Surrogate-model predictions

alpha-alumina, Si substitutional on O adjacent to a P substitutional on Al (Si_{O}–P_{Al}) / ML-estimated HSE06 / Eb (neutral defects, energy cost of separating the pair): 4.71 eV
cubic C (carbon) (Fd-3m), Cl interstitial adjacent to a substitutional As impurity (Cl_{i}–As_{C}) / ML-estimated HSE06 / Eb (As_{C}⁺ + Cl_{i}⁻ ⇌ (As_{C}-Cl_{i})⁰, energy cost of separating the pair): 1.73 eV
monoclinic HfZrO4 (HZO) (Pc), Sc substitutional on Zr adjacent to a Sc substitutional on Hf (Sc_{Zr}–Sc_{Hf}), an ordered alloy / ML-predicted HSE06 / Eb (Sc_{Hf}⁻ + Sc_{Zr}⁻ ⇌ (Sc_{Hf}-Sc_{Zr})²⁻, energy cost of separating the pair): -0.12 eV
diamond-cubic Ge (Fd-3m), Sn on Ge's site next to interstitial F / ML-HSE06 / Eb (neutral defects, energy cost of separating the pair): -0.01 eV
GaP (gallium phosphide), Cr interstitial adjacent to a Na substitutional on Ga (Cr_{i}–Na_{Ga}) / ML-predicted HSE06 / Eb (Na_{Ga}⁻ + Cr_{i}⁺ ⇌ (Na_{Ga}-Cr_{i})⁰, energy cost of separating the pair): 1.71 eV
4H-silicon carbide, Sn substitutional on Si adjacent to a Be substitutional on Si (Sn_{Si}–Be_{Si}) / surrogate HSE06 / Eb (Be_{Si}⁰ + Sn_{Si}⁰ ⇌ (Be_{Si}-Sn_{Si})⁰, energy cost of separating the pair): 0.22 eV
alpha-quartz silica (P3221), F interstitial adjacent to the Cu interstitial (F_{i}–Cu_{i}) / estimated HSE06 / Eb (EF at midgap, energy cost of separating the pair): 1.45 eV
rutile germanium dioxide, H interstitial adjacent to the Cl interstitial (H_{i}–Cl_{i}) / surrogate HSE06 / Eb (Cl_{i}⁺ + H_{i}⁺ ⇌ (Cl_{i}-H_{i})²⁺, energy cost of separating the pair): 0.07 eV
bixbyite indium oxide, Zn substitutional on In adjacent to a Sc substitutional on In (Zn_{In}–Sc_{In}) / ML-HSE06 / Eb (Fermi level at the host's own trapped hole's level, energy cost of separating the pair): 0.14 eV
beta-silicon nitride, O substitutional on N adjacent to a Li substitutional on Si (O_{N}–Li_{Si}) / ML-HSE06 / Eb (Li_{Si}⁻ + O_{N}⁺ ⇌ (Li_{Si}-O_{N})⁰, energy cost of separating the pair): 2.21 eV
monoclinic hafnium oxide, Be interstitial adjacent to a Sr substitutional on Hf (Be_{i}–Sr_{Hf}) / surrogate HSE06 / Eb (Sr_{Hf}²⁻ + Be_{i}²⁺ ⇌ (Sr_{Hf}-Be_{i})⁰, energy cost of separating the pair): 1.34 eV
monoclinic zirconia (P21/c), native O interstitial adjacent to a Ga substitutional on Zr (O_{i}–Ga_{Zr}) / ML-estimated HSE06 / Eb (Ga_{Zr}⁰ + O_{i}²⁺ ⇌ (Ga_{Zr}-O_{i})²⁺, energy cost of separating the pair): 1.11 eV
wurtzite AlN (P63mc), Ag on Al's site next to interstitial K / surrogate HSE06 / Eb (neutral defects, energy cost of separating the pair): 5.46 eV
hafnon (hafnium silicate), native Hf interstitial adjacent to a Ta substitutional on Hf (Hf_{i}–Ta_{Hf}) / surrogate HSE06 / Eb (Ta_{Hf}⁰ + Hf_{i}⁺ ⇌ (Ta_{Hf}-Hf_{i})⁺, energy cost of separating the pair): 2.75 eV
ZrSiO4 (I41/amd), Be on Si's site next to interstitial Cr / ML-estimated HSE06 / Eb (Be_{Si}²⁻ + Cr_{i}²⁺ ⇌ (Be_{Si}-Cr_{i})⁰, energy cost of separating the pair): 2.9 eV
Si (silicon), Fe interstitial adjacent to a substitutional As impurity (Fe_{i}–As_{Si}) / ML-predicted HSE06 / Eb (EF at the CBM, energy cost of separating the pair): 0.09 eV
GaN (gallium nitride), Li substitutional on Ga adjacent to a La substitutional on Ga (Li_{Ga}–La_{Ga}) / estimated HSE06 / Eb (La_{Ga}⁰ + Li_{Ga}²⁻ ⇌ (La_{Ga}-Li_{Ga})²⁻, energy cost of separating the pair): 0.28 eV
MgO (magnesium oxide), C substitutional on Mg adjacent to an Al substitutional on Mg (C_{Mg}–Al_{Mg}) / ML-predicted HSE06 / Eb (neutral defects, energy cost of separating the pair): 1.96 eV
2H-molybdenum disulfide, Te substitutional on S adjacent to a Be substitutional on Mo (Te_{S}–Be_{Mo}) / ML-HSE06 / Eb (EF at midgap, energy cost of separating the pair): 0.66 eV
tetragonal tin monoxide, Na interstitial adjacent to a Nb substitutional on Sn (Na_{i}–Nb_{Sn}) / ML-HSE06 / Eb (neutral defects, energy cost of separating the pair): -0.18 eV
GaAs (gallium arsenide), F substitutional on As adjacent to a Ca substitutional on Ga (F_{As}–Ca_{Ga}) / surrogate HSE06 / Eb (EF at the VBM, energy cost of separating the pair): 1.8 eV
bixbyite yttrium oxide, Fe substitutional on Y adjacent to an Al substitutional on Y (Fe_{Y}–Al_{Y}) / estimated HSE06 / Eb (Al_{Y}⁻ + Fe_{Y}²⁻ ⇌ (Al_{Y}-Fe_{Y})³⁻, energy cost of separating the pair): 0.11 eV
CuAu-type InGaAs2, As monovacancy adjacent to a Hf substitutional on Ga (V_{As}–Hf_{Ga}), an ordered alloy / surrogate HSE06 / Eb (Hf_{Ga}⁺ + V_{As}⁺ + e⁻ ⇌ (Hf_{Ga}-V_{As})⁺, energy cost of separating the pair): 0.08 eV
InP (indium phosphide), Mn interstitial adjacent to a Cd substitutional on In (Mn_{i}–Cd_{In}) / surrogate HSE06 / Eb (Cd_{In}⁻ + Mn_{i}²⁺ ⇌ (Cd_{In}-Mn_{i})⁺, energy cost of separating the pair): 0.91 eV
ZnO (zinc oxide), vanadium interstitial adjacent to an Al substitutional on Zn / ML-HSE06 / Eb (neutral defects, energy cost of separating the pair): -0.67 eV
2H-WS2 (P63/mmc), Al on W's site next to interstitial S / estimated HSE06 / Eb (Al_{W}³⁻ + S_{i}⁰ ⇌ (Al_{W}-S_{i})³⁻, energy cost of separating the pair): 0.5 eV
cubic BN (boron nitride) (F-43m), C substitutional on N adjacent to an As substitutional on B (C_{N}–As_{B}) / ML-HSE06 / Eb (As_{B}⁰ + C_{N}⁻ ⇌ (As_{B}-C_{N})⁻, energy cost of separating the pair): 0.75 eV
InGaZnO4 (P2/m), Be on In's site next to a vacancy of Ga, an ordered alloy / ML-estimated HSE06 / Eb (neutral defects, energy cost of separating the pair): 0.78 eV
cubic scandium oxide, Sn substitutional on Sc adjacent to a C substitutional on O (Sn_{Sc}–C_{O}) / estimated HSE06 / Eb (C_{O}⁰ + Sn_{Sc}⁺ ⇌ (C_{O}-Sn_{Sc})⁺, energy cost of separating the pair): 0.95 eV
β-gallium oxide (C2/m), Mo substitutional on Ga adjacent to a Li substitutional on Ga (Mo_{Ga}–Li_{Ga}) / ML-predicted HSE06 / Eb (neutral defects, energy cost of separating the pair): 4.15 eV